Neural-network predictions for real and hypothetical materials (not simulated directly):

With ML-r²SCAN on a learned potential's paths, we obtain for Ru vacancy migration in TaRu2 (No. 70) (path: the easiest) a migration barrier of 1.47 eV. With ML-r²SCAN on a learned potential's paths, we obtain for O vacancy migration in Ac3Bi9Te3Ru9O44 (No. 109) (path: the easiest) a migration barrier of 0.94 eV. With ML-HSE06 on a learned potential's paths, we obtain for O vacancy migration in Ba2InGaO5 (No. 194) (ion charge: -2, path: the easiest) a migration barrier of 0.53 eV. Calculations on W vacancy migration in Sr2CaWO6 (No. 174) (ion charge: 2, path: the easiest) with ML-r²SCAN on a learned potential's paths yield a migration barrier of 2.78 eV. With ML-r²SCAN on a learned potential's paths, we obtain for Y vacancy migration in YZr4O3N3I4 (No. 25) (ion charge: 2, path: the easiest) a migration barrier of 2.42 eV. Calculations on Ba vacancy migration in BaCu3O4 (No. 2) (ion charge: 2, path: the easiest) with ML-r²SCAN+rVV10 on a learned potential's paths yield a migration barrier of 1.81 eV. With ML-r²SCAN on a learned potential's paths, we obtain for C hopping between interstitial positions in Y4C7 (No. 14) (path: the easiest) a migration barrier of 0.92 eV. Calculations on Zr hopping between interstitial positions in ZnZrSe3 (No. 164) (ion charge: 2, path: the easiest) with ML-HSE06 on a learned potential's paths yield a migration barrier of 1.47 eV. Calculations on S vacancy migration in Sc2Se2S (No. 166) (ion charge: -2, path: the easiest) with ML-r²SCAN+rVV10 on a learned potential's paths yield a migration barrier of 1.91 eV. Calculations on Na vacancy migration in Na3AsS4 (No. 31) (ion charge: 1, path: the easiest) with ML-HSE06 on a learned potential's paths yield a migration barrier of 0.27 eV. With ML-r²SCAN+U on a learned potential's paths, we obtain for O migration by the interstitial mechanism in Mg2AsO4 (I41/amd) (charge: -2, path: the easiest) a migration barrier of 0.47 eV. With ML-r²SCAN on a learned potential's paths, we obtain for Ca vacancy migration in CaIrO4 (No. 15) (ion charge: 2, path: the easiest) a migration barrier of 1.06 eV. With ML-HSE06 on a learned potential's paths, we obtain for Li vacancy migration in NaLi3SiS4 (No. 36) (ion charge: 1, path: the easiest) a migration barrier of 0.36 eV. With ML-r²SCAN on a learned potential's paths, we obtain for O vacancy migration in Sr6Hf2ZrO12 (No. 55) (ion charge: -2, path: the easiest) a migration barrier of 0.78 eV. Calculations on S vacancy migration in GeS (No. 62) (ion charge: -2, path: the easiest) with ML-HSE06 on a learned potential's paths yield a migration barrier of 0.71 eV. With ML-HSE06 on a learned potential's paths, we obtain for Ga hopping between interstitial positions in Ga2O(PO4) (No. 2) (ion charge: 2, path: the easiest) a migration barrier of 0.84 eV.